These calculated values have been blurred a little, so none is exact

compound & space group & system & method & association energy for Fe_{Ga}⁰ + In_{Ga}⁰ → (Fe_{Ga}-In_{Ga})⁰ (isolated defects minus complex) [eV] \\
\hline
wurtzite gallium mononitride & P6_3mc & substitutional Fe on the Ga site complexed with substitutional In on the Ga site & approximate HSE06 & 0.13 \\